Surrogate-model predictions

cuprite (Cu2O), K_Cu substitutional defect and the Ge-on-Cu substitution on neighbouring sites by ML-estimated HSE06 (remark: shallow levels aren't counted) → ε(+1/0) − E_V 1.58 eV